Approximate values: calculated results with some random noise added.

Our approximate HSE06 hybrid DFT estimate of the pair binding energy for (Ti_Hf-V_Hf) (q = +2) from Ti_Hf (q = 0) + V_Hf (q = +2) (> 0 is attractive) for a Ti-for-Hf substitution neighboring the Hf vacancy in HfSiO₄ (I4₁/amd) (remark: the host may rearrange around Ti_Hf–v_Hf(+2); the host may rearrange around v_Hf(+2)) is 0.74 eV.
For the pair binding energy for E_F at the CBM (> 0 is attractive) for a substitutional Sn atom neighboring a F interstitial in diamond-cubic Ge (Fd3̄m), the approximate HSE06 hybrid DFT value is about 0.02 eV.
Here the pair binding energy for (N_O-Sn_Ga) (q = +1) from N_O (q = 0) + Sn_Ga (q = +1) (> 0 is attractive) for N on O's site next to Sn on Ga's site in InGaZnO4 (P2/m, an ordered alloy) is given by approximate r2SCAN meta-GGA as 0.19 eV.
The value we adopt for the approximate PBE0 pair binding energy for (C_N-S_N) (q = +1) from C_N (q = 0) + S_N (q = +1) (> 0 is attractive) of a C-for-N substitution neighboring a S-for-N substitution in cubic BN is about 0.47 eV.
At the approximate PBE0 level, the pair binding energy for (F_O-P_Si) (q = +2) from F_O (q = +1) + P_Si (q = +1) (> 0 is attractive) for a F-for-O substitution neighboring a P-for-Si substitution in α-quartz SiO₂ (remark: F_O–P_Si(+2) may not be converged) is -0.66 eV.
